A fitted model's guesses for real and hypothetical materials (not simulated directly)

## GdAl$_{23}$Si$_6$O$_{48}$ in Pm, monoclinic
ML-HSE06 results
estimated bandgap energy: 6.14 eV

## RbAu$_2$PO$_4$ in I$\bar{4}$2d, tetragonal
ML-DD-RSH-CAM with spin-orbit coupling results
estimated bandgap energy: 4.47 eV

## Na$_2$InAlTe$_4$ in I$\bar{4}$2m, tetragonal
ML-HSE06 results
estimated bandgap energy: 1.58 eV

## K$_2$TiO$_2$Se in Cmcm, orthorhombic
ML-G0W0 with spin-orbit coupling results
estimated bandgap energy: 4.15 eV

## Li2CoP4O12 in Pnma
ML-HSE06 results
estimated bandgap energy: 5.14 eV

## Ga$_4$SbAsP$_2$ in Pc, monoclinic
ML-HSE06 results
estimated bandgap energy: 1.53 eV

## Be$_2$Zn$_2$BPS$_4$ in Pmn2$_1$, orthorhombic
ML-GW (G0W0 from HSE06) results
estimated bandgap energy: 3.98 eV

## Ba4Zr3TiO12 in P-1
ML-DD-RSH-CAM results
estimated bandgap energy: 5.04 eV

## BaSeF$_6$ in F$\bar{4}$3m, cubic
ML-HSE06 results
estimated bandgap energy: 6.10 eV

## Cr1 Gd2 O8 Si1 in #82
ML-HSE06 results
estimated bandgap energy: 2.74 eV

## RaTh$_2$Ga$_6$Cu$_2$Te$_8$S$_4$ in C2, monoclinic
ML-HSE06 results
estimated bandgap energy: 1.71 eV

## Co$_4$PdPt in C2/m, monoclinic
ML-HSE06 results
estimated bandgap energy: 0.00 eV

## K$_3$Ca$_2$NpSe$_6$ in C2/m, monoclinic
ML-HSE06 results
estimated bandgap energy: 1.44 eV

## C$_{32}$H$_{26}$N$_2$O$_4$ in P$\bar{1}$, triclinic
ML-HSE06 results
estimated bandgap energy: 3.30 eV

## K$_5$Fe$_5$Si$_7$O$_{24}$ in P1, triclinic
ML-HSE06 results
estimated bandgap energy: 4.26 eV

## SnCrNbO$_6$ in Cmm2, orthorhombic
ML-HSE06 results
estimated bandgap energy: 3.29 eV